Surrogate-model predictions

Formula; Space group; System; Theory; Remark; Result
bixbyite Y2O3; -; complex of a Ti dopant on an Y site and a Cu dopant on an Y site (Ti_Y–Cu_Y); ML-estimated DFT-HSE06; shallow levels aren't counted; acceptor ionization energy (-/0) 2.38 eV
4H-SiC; -; diffusion of the In_Si-V_Si complex, charge state -2; estimated DFT-HSE06; -; migration barrier 3.59 eV
m-HfO2; -; complex of a Cr interstitial defect and a W dopant on a Hf site (Cr_i–W_Hf); estimated DFT-HSE06; -; association energy for W_Hf^{+} + Cr_i^{+} ⇌ (W_Hf–Cr_i)^{2+} (positive means attraction) 0.31 eV
θ-Al2O3; C2/m; interstitial Co next to interstitial Li; ML-predicted DFT-HSE06; shallow levels aren't counted; (2+/3+) level's depth below the conduction band minimum 4.74 eV
hexagonal La2O3; -; complex of a Li interstitial defect and an O-on-La antisite (Li_i–O_La); estimated DFT-HSE06; -; association energy for O_La^{3-} + Li_i^{+} ⇌ (O_La–Li_i)^{2-} (positive means attraction) 1.43 eV
hafnon (HfSiO4); -; complex of a Fe interstitial defect and a Nb dopant on a Si site (Fe_i–Nb_Si); ML-predicted DFT-HSE06; -; association energy for Nb_Si^{+} + Fe_i^{4+} ⇌ (Nb_Si–Fe_i)^{5+} (positive means attraction) -1.23 eV
β-Ga2O3; -; diffusion of the N_O-V_O complex, charge state +3; estimated DFT-r2SCAN; -; migration barrier 1.88 eV
h-BN; P63/mmc; F on N's site next to Ta on B's site; estimated DFT-HSE06; -; association energy for F_N^{0} + Ta_B^{0} ⇌ (F_N–Ta_B)^{0} (positive means attraction) 3.27 eV
Ge-I; -; complex of substitutional O and substitutional Cl (O_Ge–Cl_Ge); ML-predicted DFT-HSE06; -; association energy for E_F at the CBM (positive means attraction) 2.72 eV
HfZrO4; Pc; N migration by the interstitial mechanism, ordered ferroelectric, charge +5; ML-estimated DFT-HSE06; -; migration barrier 1.24 eV
α-GaN; -; complex of a K interstitial defect and an As dopant on a N site (K_i–As_N); ML-predicted DFT-HSE06; -; association energy for E_F at the CBM (positive means attraction) 0.19 eV
diamond cubic Si; Fd-3m; As on Si's site next to interstitial Na; ML-predicted DFT-HSE06; -; association energy for As_Si^{+} + Na_i^{+} + 2 e⁻ ⇌ (As_Si–Na_i)^{0} (positive means attraction) 0.09 eV
m-ZrO2; -; complex of a Ge dopant on a Zr site and a Be dopant on a Zr site (Ge_Zr–Be_Zr); ML-DFT-HSE06; -; association energy for neutral defects (positive means attraction) 0.79 eV
InGaZnO4; P2/m, #10; complex of a Ti dopant on a Ga site and a Sn dopant on an In site (Ti_Ga–Sn_In), ordered alloy; ML-DFT-HSE06; -; association energy for Sn_In^{+} + Ti_Ga^{+} ⇌ (Sn_In–Ti_Ga)^{2+} (positive means attraction) -0.28 eV
2H-MoS2; P63/mmc; Nb on Mo's site next to interstitial C; estimated DFT-HSE06; -; association energy for E_F at midgap (positive means attraction) 0.91 eV
anatase (TiO2); -; complex of a Si dopant on a Ti site and a Cu dopant on a Ti site (Si_Ti–Cu_Ti); ML-predicted DFT-HSE06; -; association energy for Cu_Ti^{0} + Si_Ti^{0} ⇌ (Cu_Ti–Si_Ti)^{0} (positive means attraction) 0.53 eV
β-Si3N4; -; Ag_i diffusion, charge state +2; ML-DFT-r2SCAN; -; migration barrier 0.13 eV
InP; F-43m; Cd migration by the interstitial mechanism, zinc-blende, charge +2; ML-estimated DFT-r2SCAN; -; migration barrier 0.83 eV
cubic CaF2; -; complex of a Cr interstitial defect and a Ga dopant on a F site (Cr_i–Ga_F); ML-DFT-HSE06; -; association energy for Ga_F^{4+} + Cr_i^{3+} ⇌ (Ga_F–Cr_i)^{7+} (positive means attraction) -2.18 eV
rhombohedral perovskite LaAlO3; -; complex of a K dopant on an Al site and a C dopant on a La site (K_Al–C_La); estimated DFT-HSE06; -; association energy for neutral defects (positive means attraction) 4.5 eV
alpha-quartz SiO2; -; complex of a K interstitial defect and a K interstitial defect (K_i–K_i); ML-estimated DFT-HSE06; -; association energy for neutral defects (positive means attraction) 3.9 eV
cubic ZnTe; -; complex of a Si dopant on a Zn site and a P dopant on a Te site (Si_Zn–P_Te); ML-estimated DFT-HSE06; -; association energy for neutral defects (positive means attraction) 1.68 eV
rock-salt MgO; -; diffusion of the P_O-V_O complex, charge state -1; estimated DFT-r2SCAN; -; migration barrier 4.78 eV
zinc-blende Si0.5Ge0.5; -; complex of a Zn dopant on a Si site and a B dopant on a Ge site (Zn_Si–B_Ge), ordered alloy; ML-DFT-HSE06; -; association energy for B_Ge^{-} + Zn_Si^{0} + h⁺ ⇌ (B_Ge–Zn_Si)^{0} (positive means attraction) 0.16 eV